Estimated by a model fitted to DFT

We ran ML-hybrid DFT (HSE06) on the F_i-As_In associate in bixbyite In2O3 and found that its pair binding energy for neutral pair from neutral constituents (positive if bound) is 2.01 eV.

When Re on Zr's site next to interstitial O in monoclinic ZrO2 in P21/c is calculated with ML-estimated hybrid DFT (HSE06), the pair binding energy for (Re_Zr-O_i)′ from Re_Zr^{•} + O_i′′ (positive if bound) is 0.53 eV.

When the Hf_Ga-F_N associate in wurtzite GaN is calculated with ML-predicted hybrid DFT (HSE06), the pair binding energy for E_F at midgap (positive if bound) is -1.07 eV.

When the Zn_Cd-C_Cd associate in cubic CdTe is calculated with estimated hybrid DFT (HSE06), the pair binding energy for (C_Cd-Zn_Cd)^{••} from C_Cd^{••} + Zn_Cd^{×} (positive if bound) is 0.11 eV.

We ran surrogate hybrid DFT (HSE06) on the Mn_i-W_Hf associate in HfO2 in Pca21, no. 29 and found that its pair binding energy for (W_Hf-Mn_i)′′′ from W_Hf′′ + Mn_i′ (positive if bound) is 1.03 eV.

When the Hf_Sn-Br_O associate in tetragonal OSn is calculated with ML-hybrid DFT (HSE06), the pair binding energy for neutral pair from neutral constituents (positive if bound) is 0.03 eV.

When the F_i-Ba_Zn associate in sphalerite (SZn) is calculated with surrogate hybrid DFT (HSE06), the pair binding energy for E_F at the CBM (positive if bound) is 0.53 eV.

We ran surrogate hybrid DFT (HSE06) on the Fe_i-Sc_Si associate in beta-N4Si3 and found that its pair binding energy for (Sc_Si-Fe_i)′′′ from Sc_Si′ + Fe_i′′ (positive if bound) is -0.37 eV.